amorphous silicon potassium lanthanum oxide (K/(Si+K+La) = 0.27, La/(Si+K+La) = 0.18) by ML-r²SCAN+rVV10 (remark: a learned potential made the glass) => gravimetric density 3.23 g cm⁻³
amorphous silicon lutetium oxide (Si0.96Lu0.04O1.98) by ML-r²SCAN+rVV10 (remark: a learned potential made the glass) => gravimetric density 2.42 g cm⁻³
amorphous silicon indium zinc oxide (In/(Si+In+Zn) = 0.23, Zn/(Si+In+Zn) = 0.08) by ML-r²SCAN+rVV10 (remark: a learned potential made the glass) => gravimetric density 3.39 g cm⁻³
a-Mo-Se-Sb (41 at.% Se and 14 at.% Sb, balance Mo) by ML-r²SCAN+rVV10 (remark: a learned potential made the glass) => gravimetric density 6.71 g cm⁻³
a-Se-As-Ag (24 at.% As and 18 at.% Ag, balance Se) by ML-r²SCAN+rVV10 (remark: a learned potential made the glass) => gravimetric density 5.40 g cm⁻³
amorphous titanium niobium germanium oxide (Nb/(Ti+Nb+Ge) = 0.38, Ge/(Ti+Nb+Ge) = 0.21) by ML-r²SCAN+rVV10 (remark: a learned potential made the glass) => gravimetric density 4.11 g cm⁻³
a-Ge-Te-Ag (32 at.% Te and 23 at.% Ag, balance Ge) by ML-r²SCAN+rVV10 (remark: a learned potential made the glass) => gravimetric density 6.37 g cm⁻³
amorphous aluminum titanium tantalum oxide (Ti/(Al+Ti+Ta) = 0.2, Ta/(Al+Ti+Ta) = 0.05) by ML-r²SCAN+rVV10 (remark: a learned potential made the glass) => gravimetric density 3.73 g cm⁻³
amorphous Ga52Zn32Sn16 oxide by ML-r²SCAN+rVV10 (remark: a learned potential made the glass) => gravimetric density 5.62 g cm⁻³
amorphous tantalum bismuth lanthanum titanium oxide (Bi/(Ta+Bi+La+Ti) = 0.31, La/(Ta+Bi+La+Ti) = 0.1, Ti/(Ta+Bi+La+Ti) = 0.1) by ML-r²SCAN+rVV10 (remark: a learned potential made the glass) => gravimetric density 7.72 g cm⁻³
a-Se-Sb-Ge (29 at.% Sb and 18 at.% Ge, balance Se) by ML-r²SCAN+rVV10 (remark: a learned potential made the glass) => gravimetric density 5.03 g cm⁻³
amorphous Ga33As30Ge5Se32 by ML-r²SCAN+rVV10 (remark: a learned potential made the glass) => gravimetric density 4.93 g cm⁻³
amorphous Ta85Al15 oxynitride with 39% N by ML-r²SCAN+rVV10 (remark: a learned potential made the glass) => gravimetric density 8.21 g cm⁻³
amorphous Sb26Se53Te21 by ML-r²SCAN+rVV10 (remark: a learned potential made the glass) => gravimetric density 5.29 g cm⁻³
amorphous Co77Zr15B8 by ML-DFT-r2SCAN (remark: a learned potential made the glass) => gravimetric density 8.22 g cm⁻³
amorphous zinc gallium zirconium aluminum oxide (Ga/(Zn+Ga+Zr+Al) = 0.33, Zr/(Zn+Ga+Zr+Al) = 0.16, Al/(Zn+Ga+Zr+Al) = 0.05) by ML-r²SCAN+rVV10 (remark: a learned potential made the glass) => gravimetric density 5.25 g cm⁻³
amorphous Nb92Hf8 oxide by ML-r²SCAN+rVV10 (remark: a learned potential made the glass) => gravimetric density 4.44 g cm⁻³
Na-Ga-Sb amorphous alloy (30 at.% Ga and 28 at.% Sb, balance Na) by ML-r²SCAN+rVV10 (remark: a learned potential made the glass) => gravimetric density 4.43 g cm⁻³
Co-B-Si amorphous alloy (25 at.% B and 13 at.% Si, balance Co) by ML-DFT-r2SCAN (remark: a learned potential made the glass) => gravimetric density 7.55 g cm⁻³
amorphous Hf43Al37Zr20 oxynitride with 54% N by ML-r²SCAN+rVV10 (remark: a learned potential made the glass) => gravimetric density 6.99 g cm⁻³
amorphous aluminum zinc indium silicon oxide (Zn/(Al+Zn+In+Si) = 0.26, In/(Al+Zn+In+Si) = 0.24, Si/(Al+Zn+In+Si) = 0.15) by ML-r²SCAN+rVV10 (remark: a learned potential made the glass) => gravimetric density 4.53 g cm⁻³
a-ZnON (54 at.% Zn, 29.9 at.% O and 16.1 at.% N) by ML-r²SCAN+rVV10 (remark: a learned potential made the glass) => gravimetric density 5.35 g cm⁻³
Fe-Si-Ni amorphous alloy (11 at.% Si and 10 at.% Ni, balance Fe) by ML-DFT-r2SCAN (remark: a learned potential made the glass) => gravimetric density 7.42 g cm⁻³
amorphous silicon tungsten oxide (Si0.8W0.2O2.2) by ML-r²SCAN+rVV10 (remark: a learned potential made the glass) => gravimetric density 3.10 g cm⁻³
a-Hf-Si-Ti-O (cation ratio Hf:Si:Ti = 68:25:7) by ML-r²SCAN+rVV10 (remark: a learned potential made the glass) => gravimetric density 7.20 g cm⁻³
amorphous hafnium aluminum zirconium tantalum oxide (Al/(Hf+Al+Zr+Ta) = 0.26, Zr/(Hf+Al+Zr+Ta) = 0.25, Ta/(Hf+Al+Zr+Ta) = 0.12) by ML-r²SCAN+rVV10 (remark: a learned potential made the glass) => gravimetric density 6.99 g cm⁻³
amorphous Zr77Fe23 oxynitride with 49% N by ML-r²SCAN+rVV10 (remark: a learned potential made the glass) => gravimetric density 5.59 g cm⁻³
amorphous hafnium zirconium bismuth oxide (Hf0.8Zr0.12Bi0.08O1.96) by ML-r²SCAN+rVV10 (remark: a learned potential made the glass) => gravimetric density 9.00 g cm⁻³
amorphous Si61Li22B17 oxide by ML-r²SCAN+rVV10 (remark: a learned potential made the glass) => gravimetric density 2.22 g cm⁻³
amorphous Co73B20Fe7 by ML-DFT-r2SCAN (remark: a learned potential made the glass) => gravimetric density 8.30 g cm⁻³
a-Pb-Te-Si-As (28 at.% Te, 12 at.% Si and 5 at.% As, balance Pb) by ML-r²SCAN+rVV10 (remark: a learned potential made the glass) => gravimetric density 7.15 g cm⁻³
a-SiTaYON (22.9 at.% Si, 9.4 at.% Ta, 5.3 at.% Y, 33.1 at.% O and 29.4 at.% N) by ML-r²SCAN+rVV10 (remark: a learned potential made the glass) => gravimetric density 4.99 g cm⁻³